These calculated values have been blurred a little, so none is exact

crystal, symmetry, case, theory, remark, result
diamond-cubic Ge, -, In_Ge-V_Ge pair, approximate HSE06, -, fixed-charge binding energy (q = -1) 1.3 eV
anatase TiO2, -, nearest-neighbor pair of the Ti vacancy and a F_O substitution, approximate HSE06, the host may rearrange around F_O–v_Ti(0); the host may rearrange around v_Ti(0), neutral binding energy 2.71 eV
α-quartz SiO2, -, O interstitial beside Sn at a Si site, approximate HSE06, -, fixed-charge binding energy (q = 0) 0.07 eV
CuAu-type InGaAs2, -, "complex of Be substituting for Ga and substitutional C on the As sublattice, an ordered alloy", approximate HSE06, -, binding energy (positive if they attract) (between neutral defects) -0.51 eV
hexagonal GaN, -, first-neighbour pair formed by Si occupying one Ga site and C substituting for Ga, approximate HSE06, -, binding energy when E_F lies at the valence band's top -0.34 eV
monoclinic HfO2, -, Ca_Hf-N_O complex, approximate HSE06, -, fixed-charge binding energy (q = -3) -0.62 eV
rutile SnO2, -, Sb on the Sn site next to a missing O atom, approximate HSE06, -, binding energy for Sb_Sn(+1) + v_O(+2) → Sb_Sn–v_O(+3) -1.14 eV
zinc-blende GaP, F-43m, Cd on Ga's site next to a vacancy of P, approximate HSE06, v_P can rearrange into a lower defect, neutral-state association energy 2.53 eV
wurtzite ZnO, P63mc, Cu on Zn's site next to Li on Zn's site, approximate HSE06, a level of Li_Zn(0) may be missing; Li_Zn probably holds its hole too weakly here, binding energy with the Fermi level at the valence band's top 0.72 eV
monoclinic ZrO2, -, Si substituting for Zr in the first coordination shell of Sc on the Zr sublattice, approximate HSE06, the host may rearrange around Sc_Zr–Si_Zr(+1), binding energy (positive if they attract) (Sc_Zr(0) + Si_Zr(+1) → Sc_Zr–Si_Zr(+1)) 0.66 eV
zinc-blende InP, -, O_P substitutional defect as a nearest neighbour of the P vacancy, approximate HSE06, the host may rearrange around O_P–v_P(0), binding energy (Fermi level at the conduction band's bottom) 0.43 eV
diamond cubic Si, Fd-3m, Au on Si's site next to interstitial F, approximate HSE06, -, neutral binding energy 1.86 eV
diamond, -, nearest-neighbor pair of substitutional Si on the C sublattice and Al in place of one C atom, approximate HSE06, -, binding energy (attraction positive) for Al_C(0) + Si_C(0) → Al_C–Si_C(0) -1.39 eV
β-Si3N4, P63/m, nearest-neighbor pair of the N vacancy and Si at a N site, approximate HSE06, -, "complex binding energy, Si_N(-1) + v_N(-2) → Si_N–v_N(-3) 1.32 eV"
HfZrO4, Pc, "La_Zr-W_Hf complex, an ordered alloy", approximate HSE06, some electrons of La_Zr–W_Hf(-5) may be the host's own; La_Zr–W_Hf(-5) may not be converged; some electrons of W_Hf(-4) may be the host's own, stabilization energy of the pair in La_Zr(-1) + W_Hf(-4) → La_Zr–W_Hf(-5) -0.37 eV
4H-SiC, -, defect pair of vanadium on the silicon site and beryllium on the silicon site, approximate HSE06 hybrid DFT, -, binding energy (positive if they attract) (Fermi level at the conduction band's bottom) -0.79 eV
rutile GeO2, P42/mnm, antimony in place of one germanium atom next to a Sb_Ge substitution, approximate HSE06, -, binding energy when E_F lies at the valence band's top -0.55 eV
"crystalline InGaZnO4, with Ga and Zn ordered in rows", -, interstitial F beside Al on the Zn site, approximate HSE06, the host may rearrange around Al_Zn–F_i(+1); F_i can rearrange into a lower defect, binding energy (positive if they attract) (Al_Zn(+1) + F_i(0) → Al_Zn–F_i(+1)) 0.73 eV
bixbyite In2O3, Ia-3, Si_In-V_In complex, approximate HSE06, -, binding energy at E_F = the conduction band's bottom 1.76 eV
2H-MoS2, P63/mmc, Cl substituting for S and the C_S substitutional defect on neighbouring sites, approximate HSE06, -, fixed-charge binding energy (q = 0) 0.49 eV
zinc-blende SiGe, -, "P_Si-H_i complex, an ordered alloy", approximate HSE06, P_Si(+1) can rearrange into a lower defect, binding energy (positive if they attract) (Fermi level at mid-gap) 0.74 eV
wurtzite AlN, -, B on Al's site next to C on N's site, approximate HSE06, -, binding energy (positive if they attract) (B_Al(0) + C_N(-1) → B_Al–C_N(-1)) 0.33 eV
α-Al2O3, -, Ca_Al-Zn_Al complex, approximate HSE06, the host may rearrange around Ca_Al–Zn_Al(+1), binding energy associated with Ca_Al(+1) + Zn_Al(0) → Ca_Al–Zn_Al(+1) 0.93 eV
orthorhombic Si2N2O, -, interstitial hydrogen beside a missing nitrogen atom, approximate HSE06, v_N–H_i can rearrange into a lower defect; v_N can rearrange into a lower defect, pair binding energy at total charge +2 -0.37 eV